ML estimates for real and hypothetical materials (not first-principles results).

ML-HSE06 gives Na3BP2O8 (P-1, No. 2) an electronic permittivity of 2.34. an ML model of a dielectric-dependent hybrid with spin–orbit coupling gives the β-In0.5Ga1.5O3–β-Al0.25In0.5Ga1.25O3 heterointerface grown on β-Al0.5In0.5GaO3(001) (remark: this method failed a lab check) an electron barrier from the first layer into the second of 0.14 eV. ML-r2SCAN+U gives V2Nb2MgO8 (P21212, No. 18) a mean electron effective mass of 6.6 m_e. an ML model of the study of adsorption in HSE06+D4 (starting from r2SCAN+rVV10's structures) predicts that AsSiS3(2-1-16) surface (R-3, No. 148) has an adsorption energy of CO by HSE06+D4 of -0.34 eV.